Predictions of a model fitted to DFT (not simulated directly)

crystal & space group & theory & elastic shear modulus [GPa] \\
\hline
Ge2SbSe3 & P21/m, no. 11 & ML-r2SCAN+rVV10 & 13.8 \\
Pd3LiSi2 & P21/m, no. 11 & ML-r2SCAN & 44.1 \\
Pt6BaGe & R-3m, no. 166 & ML-r2SCAN & 41.3 \\
In2Pd4SrBa & P-6m2, no. 187 & ML-r2SCAN & 22.5 \\
Si2B2W2O13 & C2/m & ML-r2SCAN+rVV10 & 81 \\
LaMg2Al & Cmcm & ML-r2SCAN & 31.0 \\
Sc3BO6 & R3 & ML-r2SCAN & 91 \\
U3MgK4O12 & Im-3m, no. 229 & ML-r2SCAN & 58 \\
Ag3As2 & Pmmm & ML-r2SCAN+rVV10 & 18.3 \\
SnNi6Zn & Fmmm, no. 69 & ML-r2SCAN & 74 \\
Nb5N8F & C2/m, no. 12 & ML-r2SCAN & 68 \\
YNiSn & Pnma & ML-r2SCAN & 48.2 \\
Tm6Y18N7 & R-3, no. 148 & ML-r2SCAN & 37.4 \\
ThNb2N4 & Cmcm & ML-r2SCAN & 144 \\
VK4Cs2S4 & P4mm, no. 99 & ML-PBEsol & 6.9 \\
Ga4AuRuLa2 & Amm2, no. 38 & ML-r2SCAN & 31.4 \\
Ga3PdBa & Cmcm, no. 63 & ML-PBEsol & 33.8 \\
YScN2 & Fd-3m & ML-r2SCAN & 143 \\
PaSc3Rb3S8 & R-3m, no. 166 & ML-r2SCAN+rVV10 & 27.5 \\
Ni3SeS5 & P21, no. 4 & ML-r2SCAN & 59 \\
PdCdF6 & R-3, no. 148 & ML-r2SCAN+rVV10 & 18.4 \\
BiOI2 & C2, no. 5 & ML-r2SCAN+rVV10 & 11.4 \\
Zn2Au4Dy3 & Amm2, no. 38 & ML-r2SCAN+rVV10 & 29.6 \\
Pb3RuBa3CsF23 & C2/c, no. 15 & ML-r2SCAN & 16.5 \\
In2Na3Cl9 & R-3c, no. 167 & ML-r2SCAN+rVV10 & 9.0 \\
MnTiAs2 & P-3m1, no. 164 & ML-r2SCAN & 57 \\
Cd2SiS4 & Pnma & ML-r2SCAN & 21.0 \\
Ta2VSnPt2Se2 & R-3m & ML-r2SCAN & 29.4 \\
Ba4Mn6Al3Ga3Ge5 & P-1 & ML-r2SCAN & 33.8 \\
MoNbAs2S4 & P21/c, no. 14 & ML-r2SCAN & 23.0 \\
Hf2Sb2H & C2/m, no. 12 & ML-r2SCAN & 61 \\
TiCo4Si4Rh3 & R-3m, no. 166 & ML-r2SCAN+rVV10 & 93 \\